Rough figures, taken from calculations and perturbed at random.

The entry for a defect pair of S on a lattice site and Be on a lattice site in C (Fd-3m, #227) records the approximate HSE06 hybrid DFT binding energy of the complex (positive means attraction) for (Be_{C}–S_{C})^- from Be_{C}^2- + S_{C}^+ as 3.15 eV.
The approximate r2SCAN meta-GGA result for the interfacial segregation energy relative to bulk GaAs of interfacial Na_i in GaAs/Ge(110) (1.46×10¹⁴ cm⁻²) is about -0.10 eV.
The band offset VBM(film) − VBM(substrate) for a TiS2 (0001) (P-3m1)/MgAl2Se4 (0001) (R-3m) heterostructure, according to approximate r2SCAN+rVV10 with HSE06 band edges, is -0.14 eV.
For the binding energy of the complex (positive means attraction) for (Li_{Ga}–N_{O})^2+ from Li_{Ga}^0 + N_{O}^2+ of Li on Ga's site next to N on O's site in beta-Ga2O3 (C2/m), approximate r2SCAN meta-GGA yields 2.7 eV.
Evaluating the band offset CBM(film) − CBM(substrate) for a TmNiSb (110) (F-43m)/AlP (110) (F-43m) heterostructure (remark: 4f levels left out) with approximate r2SCAN+rVV10 with HSE06 band edges gives -0.3 eV.
For reference, the approximate dielectric-dependent hybrid with spin–orbit coupling band offset CBM(second layer) − CBM(first layer) for the junction between Ba0.5Sr0.5HfO3 and Ca0.5Pb0.5SnO3, (001) orientation, at the in-plane lattice constant of PrScO3 (remark: this method failed a lab check: barrier for electrons) is -1.57 eV.
Approximate HSE06 hybrid DFT ΔE_m for 3D migration for C migration by the interstitial mechanism in BN (F-43m, zinc-blende, charge +2): 1.54 eV.
Based on approximate HSE06 hybrid DFT, the ΔE_m for 3D migration for interstitial Zn diffusion in Y2O3 (Ia-3, #206, bixbyite, charge state +2) is estimated at 0.63 eV.
Using approximate PBE0, we find that the binding energy of the complex (positive means attraction) for (Al_{Si}–Y_{Zr})^- from Al_{Si}^0 + Y_{Zr}^- for a defect pair of a substitutional Y impurity at the Zr site and a substitutional Al impurity at the Si site in ZrSiO4 (I4_1/amd, #141) is 0.33 eV.
The value we adopt for the approximate HSE06 hybrid DFT metastable trap depth E_c − E_t (-/2-) of a defect pair of a H interstitial defect and a substitutional F impurity at the O site in wurtzite BeO is 1.50 eV.
[approximate r2SCAN with hybrid band edges] The valence band offset (VBO, barrier for holes) for amorphous Ta0.8Y0.2O2.3 on monolayer WS2 (remark: a learned potential made the glass; this method failed its lab check) is about 2.3 eV.
Approximate r2SCAN meta-GGA predicts the E(dopant in AlAs) − E(dopant in GaAs) for P in place of As at the interface of AlAs on GaAs(001) (1.56×10¹⁴ per cm²) to be -0.1 eV.
Applied to a defect pair of a C monovacancy and a substitutional F impurity at the C site in 4H-SiC, approximate HSE06 hybrid DFT gives the trap level E_t − E_v (2+/+) as about 0.97 eV.
The short answer is that the approximate r2SCAN meta-GGA vacancy–solute binding energy (positive values indicate attraction) for Si migration by the vacancy mechanism in Ni (Fm-3m, fcc, on Ni's site, paired with a vacancy of Ni) is 0.10 eV.
As for vacancy-assisted diffusion of substitutional Sb on Si sites in SiC (P6_3mc, #186, 4H, charge state +1, unpaired electrons: 2), the upper bound for the barrier height of long-range 3-D migration with approximate r2SCAN meta-GGA comes out at 6.77 eV.
Next is a defect pair of a substitutional Mg impurity at the B site and a substitutional Be impurity at the B site in h-BN (remark: Be_B–Mg_B(0) has rearranged away from the named sites; Be_B–Mg_B(-1) has rearranged away from the named sites), where approximate PBE0 puts the trap level E_t − E_v (0/-) at about 1.63 eV.
In the case of the In impurity occupying the Si site with 1 Ti, 1 Ge and 3 Si neighbours at the interface between Si0.5Ge0.5 and amorphous Ti0.50(Si,Ge)0.50 (plane 1, site 2, wide sample 9), the energy change on segregation from the bulk from approximate r2SCAN (Ansatz, unrelaxed) is about -0.6 eV.
The approximate r2SCAN meta-GGA number for the trap level E_t − E_v (2+/+) of a defect pair of a substitutional N impurity at the O site and a substitutional N impurity at the O site in ferroelectric orthorhombic HfO2 is about 1.13 eV.
